InCrSe3 (space group P21/m) was studied in ML-r2SCAN+rVV10, where its density of states effective mass of holes equals 1.20 m₀.
Within ML-r2SCAN+rVV10, the rubidium lead cadmium sulfide Rb₂PbCd₂S₄ (space group C2/m) is found to have a density of states effective mass of holes of 2.91 m₀.
Cs₄Na₂Hf₃Zn₃F₂₄ (space group I-4) was studied in ML-r²SCAN, where its density of states effective mass of holes equals 18.8 m₀.
Within ML-r2SCAN+U, Mg3Cr2In2NiO10 (space group Cc) is found to have a density of states effective mass of holes of 8.1 m₀.
Within ML-r²SCAN, NdBrF2 (space group P21/m) is found to have a density of states effective mass of holes of 3.40 m₀.
MgCl₂F₁₂ (space group P-4m2) was studied in ML-r2SCAN+rVV10, where its density of states effective mass of holes equals 14.0 m₀.
Within ML-r2SCAN+rVV10, Cs3Ag3Ta2S8 (space group C2/c) is found to have a density of states effective mass of holes of 4.1 m₀.
Within ML-r2SCAN+rVV10, InBrCl₂ (space group P-1) is found to have a density of states effective mass of holes of 6.7 m₀.
Ag2AlBO4 (space group I-4) was studied in ML-r²SCAN, where its density of states effective mass of holes equals 12.9 m₀.
Within ML-r²SCAN, CuAs2O6 (space group C2/c) is found to have a density of states effective mass of holes of 8.5 m₀.
Within ML-r²SCAN, LuP₃O₉ (space group Cc) is found to have a density of states effective mass of holes of 11.1 m₀.
BaBi₃Co₃TiO₁₂ (space group R3) was studied in ML-r2SCAN+U, where its density of states effective mass of holes equals 8.5 m₀.
Ti2Zn3Re2P2N6 (space group P-1) was studied in ML-r²SCAN, where its density of states effective mass of holes equals 1.49 m₀.
olivine-type CaMnSiO₄ was studied in ML-r2SCAN+U, where its density of states effective mass of holes equals 12.2 m₀.
Within ML-r2SCAN+U, MnTc₃(AsO₄)₆ (space group P1) is found to have a density of states effective mass of holes of 9.5 m₀.
Within ML-r2SCAN+rVV10, the holmium gallium bromide HoGaBr₆ (space group C2/m) is found to have a density of states effective mass of holes of 3.66 m₀.
Within ML-r2SCAN+rVV10, the cesium potassium silver arsenide CsK₃Ag₂As₂ (space group Pca2₁) is found to have a density of states effective mass of holes of 3.70 m₀.
Be₅As₂O₂ (space group Ima2) was studied in ML-r2SCAN+rVV10, where its density of states effective mass of holes equals 1.17 m₀.
SrAcScF6 (space group P312) was studied in ML-r²SCAN, where its density of states effective mass of holes equals 9.7 m₀.
the barium nickel fluoride Ba₂Ni₇F₁₈ (space group P-1) was studied in ML-r2SCAN+U, where its density of states effective mass of holes equals 12.4 m₀.
Within ML-r2SCAN+rVV10, Ba₂InGeP (space group P2₁/m) is found to have a density of states effective mass of holes of 0.55 m₀.
Cs9Rb3Cd8Br8Cl20 (space group P21/c) was studied in ML-r2SCAN+rVV10, where its density of states effective mass of holes equals 6.5 m₀.
the sodium lithium aluminum fluoride NaLiAlF₅ (space group C2/c) was studied in ML-r²SCAN, where its density of states effective mass of holes equals 13.4 m₀.
Ca2CdAsP (space group Cmc21) was studied in ML-r2SCAN+rVV10, where its density of states effective mass of holes equals 0.55 m₀.
the barium terbium vanadium oxide BaTb₂V₂O₉ (space group I4/mmm) was studied in ML-r²SCAN, where its density of states effective mass of holes equals 7.5 m₀.
Within ML-r2SCAN+rVV10, RbNbGa3Cu2BSe10 (space group C2/c) is found to have a density of states effective mass of holes of 3.03 m₀.
Within ML-r2SCAN+rVV10, the rubidium lithium lanthanum bromide RbLiLaBr₅ (space group C222₁) is found to have a density of states effective mass of holes of 5.6 m₀.
the barium calcium indium arsenide Ba₂CaIn₂As₄ (space group C2/m) was studied in ML-r2SCAN+rVV10, where its density of states effective mass of holes equals 1.31 m₀.
Within ML-r²SCAN, NaOCN (space group Ima2) is found to have a density of states effective mass of holes of 6.2 m₀.
Within ML-r2SCAN+rVV10, Tl4SiHBr6 (space group Cmmm) is found to have a density of states effective mass of holes of 1.26 m₀.
SnH6C2OSF2 (space group P-1) was studied in ML-r2SCAN+rVV10, where its density of states effective mass of holes equals 4.6 m₀.
C₁₂H₁₀CoKN₁₀ (space group C2/c) was studied in ML-r2SCAN+rVV10, where its density of states effective mass of holes equals 14.3 m₀.